# Output of a DFT surrogate for known or invented materials

ML-r2SCAN+U predicts that NiAg₂ZrO₄ (No. 6) has a net magnetization of 0.001 Bohr magnetons per atom. ML-r2SCAN+rVV10 gives AuMg₂Te₄ (No. 12) a solar absorptance of an opaque sample of 57.2 %. ML-DFT (r2SCAN) predicts that InTaSi₂O₈ (No. 119) has a largest energy harvesting figure of merit e_31,f²/ε of 3.14 GPa. ML-DFT (r2SCAN) predicts that Sr₂Ca₆MgBeS₁₀ (No. 11) has a Poisson's ratio ν of 0.228.